ML-DFT-r2SCAN predicts that a neutral N monovacancy in Y₃Re₁₀N₂₀ in Pmma, #51 (N-rich growth conditions) has an E_form of 0.0 eV.

ML-DFT-r2SCAN predicts that a (111) slab of ZnCu₈Sn₃Pd₄Au₂ in F4̄3m, #216 has a work function Φ of 4.6 eV.

ML-DFT-r2SCAN gives a (110) slab of Hf₂Ir₃Zn in P4mm, #99 a surface formation energy of 2.0 J/m².

ML-r²SCAN with HSE06 band edges predicts that an In monovacancy in SrIn₂S₄ in P2₁/c, #14 (remark: further charges may be stable) has a (+/0) CTL above the VBM of 1.2 eV.

ML-DFT-r2SCAN gives Nb₅MoCo₄ in P4/mmm, #123 a G of 70 GPa.

ML-r²SCAN+rVV10 with HSE06 band edges predicts that 1L-TiS₃/purple plague (111) (remark: this method failed a lab check) has an electron barrier height of 0.1 eV.

ML-DFT-r2SCAN predicts that Ni and Sn on each other's sites in Zr4Ni4Sn7 in I4/mmm (charge: 0) has an E_f (close antisite pair) of 1.7 eV.

ML-DD-RSH-CAM predicts that a W dopant on a Ta site in argyrodite-type Ag₇TaS₆ in Pc, #7 (remark: further charges may be stable) has a (0/-) CTL above the VBM of 1.8 eV.

ML-r²SCAN+rVV10 predicts that Ba₂W₂N₅ in Aem2, #39 has an intraband plasma frequency of 1.6 eV.

ML-r²SCAN+rVV10 with HSE06 band edges predicts that monolayer antimonene on Ir(100) (remark: this method failed a lab check) has an electron barrier height of 1.0 eV.

ML-r²SCAN with HSE06's shift predicts that amorphous germanium-silicon-antimony (15 at.% Ge, 13 at.% Si and 72 at.% Sb) (remark: a learned potential made the glass; this method failed a lab check) has a predicted Tauc gap energy ET of 0.3 eV.

ML-RPBE gives a (110) slab of CoFeB in Pnma, #62 an oxygen adsorption energy calculated with the RPBE functional of -0.6 eV.

ML-DFT-r2SCAN gives LaPdGa₅ in P4/mmm, #123 a predicted energy gap of 0.0 eV.

an ML model of a learned potential gives amorphous antimony-selenium-sulfur (22 at.% Sb, 20 at.% Se and 58 at.% S) a mass density (ρ) of 3.7 g/cm3.

ML-DFT-r2SCAN gives silicon(111) covered by MgEr, with Al segregation an interfacial energy of -0.5 J/m².

ML-r²SCAN+rVV10 with HSE06 band edges gives an interstitial Ru atom in CdGeS₃ in C2/m, #12 (under the most favorable growth conditions for the defect) (remark: further charges may be stable) a defect formation energy with EF halfway between the VBM and CBM of 2.5 eV.

ML-r²SCAN+D3 gives amorphous Ge36Si5S42Se17 (remark: a learned potential made the glass) a ΔE_form of -0.3 eV per atom.

ML-DFT-HSE06 gives MgCa₈Bi₆ in R3̄, #148 a high-frequency dielectric constant of 9.

an ML model of the study of adsorption in HSE06 (starting from r²SCAN's structures) gives the (110) surface of Ti5As4 in I4/m an energy of hydrogen adsorption with the Heyd–Scuseria–Ernzerhof (HSE06) functional of 0.0 eV.

ML-r²SCAN+rVV10 predicts that a (112̄3) slab of CoBi in P6₃/mmc, #194 has a work function Φ of 4.3 eV.

ML-r²SCAN+rVV10 with HSE06 band edges gives gold(111) on a lanthanum aluminate (112̄0) substrate an electron barrier height of 2.1 eV.

ML-DFT-PBEsol gives a (013) slab of Hf₃NbP₂ in Amm2, #38 a surface formation energy of 2.2 J/m².

ML-r²SCAN0 predicts that CaSO₄ in I4̄, #82 has a high-frequency dielectric constant of 2.1.

ML-DFT-r2SCAN gives gallium antimonide (001) covered by RhPb an interfacial energy of 0.3 J/m².

ML-DFT-HSE06 predicts that the (10-3) surface of SiAs4O12 in P21/c (from the bulk band edges) has an ionization potential (IP) of 10.4 eV.

ML-DFT-r2SCAN predicts that MnPtIn₄ in Amm2, #38 has a G of 32 GPa.

ML-r²SCAN with HSE06 band edges predicts that NiZn on 3C-SiC(001) (remark: this method failed a lab check) has an electron barrier height of 0.6 eV.

ML-HSE06 + SOC predicts that the junction between Cd₀.₈₇₅Mg₀.₁₂₅Te and CdSe₀.₅₆₂₅Te₀.₄₃₇₅, (110) orientation, at the in-plane lattice constant of CdTe (remark: this method failed a lab check) has a conduction-band edge of CdSe₀.₅₆₂₅Te₀.₄₃₇₅ above that of Cd₀.₈₇₅Mg₀.₁₂₅Te of -0.7 eV.

ML-DFT-r2SCAN predicts that Cu₂MoO₅ in C2/m, #12 (at a temperature of 300 K) has a phonon thermal conductivity of the isotopically pure crystal of 1.5 W m⁻¹ K⁻¹.

ML-r²SCAN+rVV10 predicts that P4/ncc Sr3SiO5(110) on Fddd Ag2SeO4(001) (remark: this method failed a lab check) has a work of interfacial separation of 1.2 J/m².

ML-DFT-HSE06 predicts that Ba₃P₂O₂S₆ in P3̄, #147 has a predicted energy gap of 3.6 eV.

ML-r²SCAN+U gives a (100) slab of Na₃CoO₃ in P1̄, #2 (from the bulk band edges) an ionization potential (IP) of 3.7 eV.